Estimates for ideal, clean interfaces

Compound	Method	Remark	W_sep [J/m²]
Pm-3m ScAl3(111) on Fm-3m Pt(100)	estimated r2SCAN+rVV10	-	5.23
CuAu3(111) deposited on Ca2SnO4(010)	estimated r2SCAN+rVV10	this method failed a lab check: work of separation	1.19
CuInO2(01-12) deposited on Th2N2Te(101)	estimated r2SCAN+rVV10	-	1.08
P63/mmc Nb2AlC(0001) on P42/mnm TiO2(101)	estimated r2SCAN+rVV10	this method failed a lab check: work of separation	3.08
VB2(10-11) deposited on ScTe(10-11)	estimated r2SCAN+rVV10	-	2.48
YCu5(11-21) deposited on Fe(110)	estimated r2SCAN+rVV10	-	3.52
P63/mcm Ti5Si3(10-11) on P4/mmm MnPt(110)	estimated r2SCAN+rVV10	-	3.8
Ti-ended 312 MAX-type Ti3AlC2(0001) with a Sr(111) overlayer	estimated r2SCAN+rVV10	this method has passed no lab check, and failed one on pairs that react	1.79